| compound | method | remark | predicted Tauc optical gap [eV] |
|---|---|---|---|
| glassy (HfO2)0.415(SrO)0.273(ZrO2)0.219(Y2O3)0.093 | ML-r2SCAN with HSE06's shift | a learned potential made the glass; this method failed a lab check | 5.38 |
| amorphous Sn77In13Bi10 oxide | ML-r2SCAN with HSE06's shift | a learned potential made the glass; this method failed a lab check | 2.39 |
| glassy Ge27Sb49Te24 (at.%) | ML-r2SCAN with HSE06's shift | a learned potential made the glass; this method failed a lab check | 0.27 |
| amorphous Si56Mo44 oxynitride with 62% N | ML-r2SCAN with HSE06's shift | a learned potential made the glass; this method failed a lab check | 3.10 |
| glassy (Nb2O5)0.613(SiO2)0.319(La2O3)0.067 | ML-r2SCAN with HSE06's shift | a learned potential made the glass; this method failed a lab check | 4.30 |
| amorphous Te60Nb40 oxide | ML-r2SCAN with HSE06's shift | a learned potential made the glass; this method failed a lab check | 3.62 |
| amorphous Si9Te91 | ML-r2SCAN with HSE06's shift | a learned potential made the glass; this method failed a lab check | 0.59 |
| glassy Ge18As39Te36S7 (at.%) | ML-r2SCAN with HSE06's shift | a learned potential made the glass; this method failed a lab check | 0.72 |
| glassy (ZrO2)0.783(Al2O3)0.087(SiO2)0.13 | ML-r2SCAN with HSE06's shift | a learned potential made the glass; this method failed a lab check | 5.26 |
| glassy Ge27Si12As18Se43 (at.%) | ML-r2SCAN with HSE06's shift | a learned potential made the glass; this method failed a lab check | 1.14 |
| glassy Sr0.53Al0.47O0.592N0.429 | ML-r2SCAN with HSE06's shift | a learned potential made the glass; this method failed a lab check | 3.06 |
| glassy (TiO2)0.74(MgO)0.26 | ML-r2SCAN with HSE06's shift | a learned potential made the glass; this method failed a lab check | 4.15 |
| glassy (ZnO)0.49(SiO2)0.2(WO3)0.18(SnO2)0.13 | ML-r2SCAN with HSE06's shift | a learned potential made the glass; this method failed a lab check | 3.99 |
| glassy Ge5As18Te77 (at.%) | ML-r2SCAN with HSE06's shift | a learned potential made the glass; this method failed a lab check | 0.60 |
| glassy (Al2O3)0.6(PbO)0.4 | ML-r2SCAN with HSE06's shift | a learned potential made the glass; this method failed a lab check | 3.90 |
| glassy (HfO2)0.798(SiO2)0.166(Al2O3)0.036 | ML-r2SCAN with HSE06's shift | a learned potential made the glass; this method failed a lab check | 5.66 |